Estimated by a model fitted to DFT

film of tetragonal Ta₂Ni(101) on orthorhombic MgSiN₂(100)
functional: estimated r2SCAN+rVV10
remark: this method failed a lab check: work of separation
interfacial work of separation: 2.9 J/m^2

film of orthorhombic LaBO₃(101) on cubic GaN(110)
functional: estimated r2SCAN+rVV10
interfacial work of separation: 1.1 J/m^2